Sc3Zr3Ga2 in Pmmm was studied in ML-DFT (r2SCAN), where its predicted band gap equals 0.00 eV. Within ML-hybrid DFT (HSE06), Pd3Pt5S8 (palladium platinum sulfide) in Pmmm is found to have a predicted band gap of 1.17 eV. cubic perovskite barium zirconium sulfide(02-21) surface was studied in ML-DFT (r2SCAN), where its surface energy equals 0.62 J/m2. Si(111) contacted by TiS, with interfacial Er was studied in ML-DFT (r2SCAN), where its interface energy equals 0.40 J/m².